formula, space group, system, functional, remark, result
Zr2MnSi2, "P4/mbm, #127", (111) surface plane, ML-DFT-r2SCAN, -, work function 4.13 eV
WGa4Ba3O11, "Pmmm, #47", (012) surface plane, ML-DFT-r2SCAN, -, surface energy 0.90 J/m²
CrTiSi2, "Pnma, #62", (001) surface plane, ML-DFT-r2SCAN, -, adsorption energy of F by r2SCAN -1.65 eV
Fe3Si contact on β-Ga2O3(001), -, -, ML-r²SCAN with HSE06 band edges, this method failed a lab check, electron barrier 0.52 eV
PtIn2 contact on GaP(001), -, -, ML-DFT-r2SCAN, -, interface energy 1.08 J/m²
Ba8Nb3NiGe4, P21/m, -, ML-DFT-r2SCAN, -, shear modulus 11.5 GPa
cubic TbNiSb(100) deposited on hexagonal MoTe2(0001), -, -, ML-r²SCAN+rVV10 with HSE06 band edges, 4f levels left out, valence offset (film less substrate) 0.85 eV
Al3Ru4Zr, "P4/mmm, #123", -, ML-DFT-r2SCAN, -, predicted band gap 0.00 eV
RuMn3Sr2O6, "I4mm, #107", -, ML-DFT-r2SCAN, -, formation energy -2.08 eV per atom
"InAs/In0.0625Ga0.9375Sb heterostructure, strained to InP (001)", -, -, ML-HSE06 + spin-orbit coupling, this method failed a lab check, electron barrier from the first layer into the second 0.98 eV
K2TeO4, "C2/m, #12", -, ML-DFT-HSE06, -, predicted band gap 4.04 eV
a-(In2O3)0.274(GeO2)0.446(ZnO)0.153(HfO2)0.127, -, -, ML-r²SCAN+rVV10, a learned potential made the glass, density 6.19 g/cm³